Rough figures, taken from calculations and perturbed at random

Formula; Space group; Case; Theory; Remark; Result
C; Fd3̄m; Sn_C–Hᵢ center; approximate HSE; -; donor level (+/0) above Ev 2.77 eV
Si; -; As_Si–P_Si center; approximate HSE; -; pair binding energy (neutral pair from neutral constituents, energy released on pairing) 0.16 eV
hafnon (HfO₄Si); -; P_Si–P_Si center; approximate HSE; -; transition level (0/2−) below Ec 0.96 eV
beta-Si3N4; P63/m; Zr on Si's site; approximate HSE; -; acceptor level (0/−) above Ev 4.06 eV
cubic Y2O3; Ia-3; Zr on Y's site next to interstitial H; approximate HSE; -; pair binding energy ((Zr_Y–Hᵢ)²⁺ formed from Zr_Y⁺ + Hᵢ⁺, energy released on pairing) -0.18 eV
LiTaO3; R3c; Br migration by the interstitial mechanism, rhombohedral, charge +1; approximate HSE; -; migration energy along [1 2 1̄] 1.03 eV
monoclinic O₂Zr; P2₁/c; Cl_O–Nb_Zr center; approximate HSE; -; acceptor level (0/−) above Ev 5.28 eV
HfZrO4; Pc; Mg on Hf's site next to Ta on Hf's site, an ordered alloy; approximate HSE; "some electrons of Mg_Hf–Ta_Hf(-5) may be the host's own; Mg_Hf–Ta_Hf(-5) may not be converged; some electrons of Ta_Hf(-3) may be the host's own"; pair binding energy ((Mg_Hf–Ta_Hf)⁵⁻ formed from Mg_Hf²⁻ + Ta_Hf³⁻, energy released on pairing) -0.69 eV
m-HfO₂; -; V_Hf–Hᵢ center; approximate HSE; -; transition level (−/3−) above Ev 1.7 eV
Ga2O3; C2/m; Ta migration by the interstitial mechanism, β-phase, charge +3; approximate HSE; In r2SCAN a form with the displaced host atom further from the guest, or the host further rearranged, lies up to 0.5 eV below the lowest compact form; migration energy along [0 0 1] 0.81 eV
wurtzite AlN; P63mc; Mg on Al's site next to Zr on Al's site; approximate HSE; at or just beyond a band edge in HSE06; double acceptor level (−/2−) above Ev 5.52 eV
4H-CSi; -; Be_Si–N_C center; approximate HSE; -; pair binding energy ((Be_Si–N_C)⁻ formed from Be_Si²⁻ + N_C⁺, energy released on pairing) 1.52 eV
alpha-quartz O₂Si; P3₂21; Ga_Si–Ga_Si center; approximate HSE; the host may rearrange around Ga_Si–Ga_Si(+1); pair binding energy ((Ga_Si–Ga_Si)⁺ formed from Ga_Si⁰ + Ga_Si⁺, energy released on pairing) 0.85 eV
alpha-Al₂O₃; R3̄c; Ga_Al–Oᵢ center; approximate HSE; the host may rearrange around Ga_Al–O_i(+2); pair binding energy ((Ga_Al–Oᵢ)²⁺ formed from Ga_Al⁺ + Oᵢ⁺, energy released on pairing) 0.8 eV
rhombohedral perovskite AlLaO₃; -; Sr_La–V_La center; approximate HSE; -; pair binding energy ((Sr_La–V_La)⁴⁻ formed from Sr_La⁻ + V_La³⁻, energy released on pairing) -0.6 eV
sinoite (N₂OSi₂); -; F_O–V_O center; approximate HSE; -; pair binding energy ((F_O–V_O)³⁺ formed from F_O⁺ + V_O²⁺, energy released on pairing) -0.62 eV
SeZn; -; Li_Zn–Hᵢ center; approximate HSE; -; pair binding energy (Fermi level at the valence band maximum, energy released on pairing) 0.91 eV
GaInO₄Zn; P2/m; Sn_In–V_O center, an ordered alloy; approximate HSE; -; pair binding energy (neutral pair from neutral constituents, energy released on pairing) 0.06 eV
alpha-quartz GeO2; P3121; Si on Ge's site next to a vacancy of O; approximate HSE; Si_Ge–v_O(+2) may not be converged; pair binding energy ((Si_Ge–V_O)²⁺ formed from Si_Ge⁰ + V_O²⁺, energy released on pairing) -0.17 eV
h-BN; P6₃/mmc; C_B–C_B center; approximate HSE; -; donor level (+/0) above Ev 4.26 eV
AsGa; -; Cu_Ga–Zn_Ga center; approximate HSE; -; triple acceptor level (2−/3−) above Ev 1.01 eV
bixbyite In2O3; Ia-3; N on O's site next to Zn on In's site; approximate HSE; -; pair binding energy ((N_O–Zn_In)⁴⁺ formed from N_O⁴⁺ + Zn_In⁰, energy released on pairing) 2.17 eV
BeO; P6₃mc; platinum diffusing interstitially, wurtzite, q = 0; approximate r²SCAN; -; E_mig within the (0 0 1) plane 0.93 eV
anatase (O₂Ti); -; Mg_Ti–V_O center; approximate HSE; -; pair binding energy (neutral pair from neutral constituents, energy released on pairing) 5.68 eV
F₃Y; Pnma; migration of the O_F–V_F pair, orthorhombic, q = 0; approximate r²SCAN; -; 3D migration barrier 0.41 eV
GaN; -; B_Ga–Mn_Ga center; approximate HSE; -; acceptor level (0/−) above Ev 2.03 eV
wurtzite ZnO; P63mc; Ag on Zn's site next to In on Zn's site; approximate HSE; -; pair binding energy (Fermi level at the valence band maximum, energy released on pairing) -0.18 eV
zinc-blende SZn; -; Ag_Zn–Na_Zn center; approximate HSE; -; double acceptor level (−/2−) below Ec 2.19 eV
2H-S₂W; P6₃/mmc; V_W–V_W center; approximate HSE; -; pair binding energy ((V_W–V_W)⁰ formed from V_W⁰ + V_W⁰, energy released on pairing) 2.38 eV
cubic CaF₂; -; La_Ca–V_F center; approximate HSE; -; donor level (+/0) below Ec 2.16 eV
Rh; -; vacancy-mediated vanadium diffusion on the rhodium sublattice; approximate r²SCAN; -; 3D migration barrier 1.48 eV
Ta; Im3̄m; migration of the Ru_Ta–V_Ta pair, bcc; approximate r²SCAN; -; 3D migration barrier 2.22 eV